Estimates, from a fitted model

# ML-estimated transverse sound velocity [m/s]; ML-estimated volume per atom [Å³/atom]; ML-estimated characteristic Debye temperature [kelvins]; ML-estimated formation enthalpy [eV/atom]
LuBiSb = 1700 27.6 178 -0.67
Ta9Pt2O6 = 2600 13.49 308 -1.60
HoMoB4 = 5083 10.50 729 -0.70
Fe0.97Nb0.03 = 3200 12.04 461 0.02
CsZn3.6Sr0.4N3 = 2800 15.39 340 -0.26
Na2ZnTe2 = 1600 29.2 175 -0.85
LuCo0.05Ni0.95Sb = 2600 19.94 316 -0.90
CrGe0.92Si0.08Te3 = 1700 27.4 200 -0.28
Ti2InSe (space group P63/mmc, No. 194) = 2700 18.59 287 -0.76
TiCoSb0.95P0.05 = 3300 16.75 421 -0.68
Ti6GaN3 = 4600 12.51 572 -1.35
SrAuAs = 2100 24.3 229 -0.91
Ni4Sn2.5Sb9.5 = 2300 22.7 238 -0.21
Ge0.83Bi0.17Te = 1700 28.3 189 -0.21
ZnSc2O4 = 4300 11.83 600 -3.33
Rb4Ta3Se14 (space group C2/c, No. 15) = 1300 30.5 139 -0.89